C₁₆OsSi₁₅ (Cm) was studied in ML-r²SCAN, where its bulk modulus equals 228 GPa. V3Rh on SiGe(001) was studied in ML-r²SCAN with HSE06 band edges (remark: this method failed a lab check), where its Schottky barrier to the conduction band equals 0.7 eV.